Formula; Symmetry; Functional; Interband ε2 (0.5 eV)
strontium gallium silicide Sr2GaSi3; Fmmm; ML-r2SCAN meta-GGA; 37.0
intermetallic Sr2Co5Au5; Pmmm; ML-r2SCAN meta-GGA; 49